Calculated results with some random noise added

ZnSe, Se-site Cl with an adjacent Se vacancy, q = +3, zinc-blende | approximate r2SCAN (remark: The guest and the vacancy have formal charges of one sign, so they may repel, and be kept together only by the definition) | migration barrier (in all three dimensions) 1.72 eV
AlN (space group P63mc), interstitial boron diffusion, wurtzite, charge -1, unpaired electrons: 2 | approximate r2SCAN (remark: If the spin changes on the way, to 0 unpaired electrons, the barrier in r2SCAN could be as low as 0.70 eV; In HSE06 the form with 0 unpaired electrons is 0.08 eV lower, and its own barrier is 0.64 eV) | long-range migration barrier (within the (0 0 1) plane) 2.08 eV